Machine-learning estimates, not calculations

{"formula": "crystalline InGaZnO4, with Ga and Zn ordered in rows", "case": "Ta_Ga-F_i pair", "xc": "surrogate HSE06", "remark": "shallow levels aren't counted", "ε(+2/+1) referenced to the valence band edge [eV]": 0.23}
{"formula": "ferroelectric orthorhombic HfO2", "case": "substitutional tungsten on the hafnium sublattice paired with tungsten substituting for hafnium", "xc": "surrogate HSE06", "remark": "shallow levels aren't counted", "location of ε(0/-1) above the valence band edge [eV]": 4.73}
{"formula": "wurtzite AlN", "case": "Mn_i-N_i pair", "xc": "estimated HSE06", "remark": "shallow levels aren't counted", "location of ε(+1/0) above the valence band edge [eV]": 2.73}
{"formula": "diamond cubic Si", "sg": "Fd-3m", "case": "Cu_i interstitial beside an extra, interstitial Cu atom", "xc": "ML-predicted HSE06", "remark": "shallow levels aren't counted", "thermodynamic charge transition level (+2/+1) from the valence band [eV]": 0.55}